Properties predicted by machine learning for real and hypothetical materials (not simulated directly)

[ML-r2SCAN+rVV10] NbTcS₄ [Pm]: bulk modulus K = 55 GPa
[ML-DFT-r2SCAN] NbCr2B4 [Immm], (013) surface: E_vac − EF = 4.40 eV